amorphous Si74Y19Ti7 oxide / ML-r²SCAN (remark: a learned potential made the glass) / energy of formation: -3.09 eV atom⁻¹
CdMgSe (Cd fraction 0.8125)–InAs heterointerface on a (001) Hg0.3125Mg0.6875Se substrate / ML-HSE06 + SOC (remark: this method failed a lab check) / conduction band offset (second layer relative to the first layer): -0.40 eV
NdGe4Bi3O16 [P21/c], (100) surface / ML-RPBE / E_ads(Cl) from RPBE: 0.61 eV
cubic IrP3(100) grown on tetragonal Ba3In2O6(001) / ML-r2SCAN+rVV10 (remark: this method failed a lab check) / work of separation W_sep: 1.11 J/m^2